# ML estimates for materials that may not exist (not simulated directly)

With ML-HSE06 + SOC, we obtain for Al₀.₈₇₅In₀.₁₂₅As/In₀.₅Al₀.₁₂₅Ga₀.₃₇₅As₀.₅P₀.₅, (001) orientation, at the in-plane lattice constant of In₀.₁₈₇₅Ga₀.₈₁₂₅As (remark: this method failed a lab check) a valence band lineup (In₀.₁₂₅Al₀.₈₇₅As measured from In₀.₅Al₀.₁₂₅Ga₀.₃₇₅As₀.₅P₀.₅) of -0.20 eV.

With ML-HSE06 + SOC, we obtain for InAs/In0.8125Ga0.1875As on AlAs(001) (remark: this method failed a lab check) a valence band lineup (InAs measured from In₀.₈₁₂₅Ga₀.₁₈₇₅As) of 0.06 eV.

With ML-HSE06 + SOC, we obtain for Mg0.375Zn0.625O/Al0.5Ga0.5N on GaN(10−10) (remark: this method failed a lab check) a valence band lineup (Mg₀.₃₇₅Zn₀.₆₂₅O measured from Al₀.₅Ga₀.₅N) of 0.02 eV.

With ML-HSE06 + SOC, we obtain for GaAs₀.₁₂₅P₀.₆₂₅Sb₀.₂₅/Al₀.₂₅In₀.₇₅P, (001) orientation, at the in-plane lattice constant of AlAs (remark: this method failed a lab check) a valence band lineup (GaAs₀.₁₂₅P₀.₆₂₅Sb₀.₂₅ measured from In₀.₇₅Al₀.₂₅P) of 0.62 eV.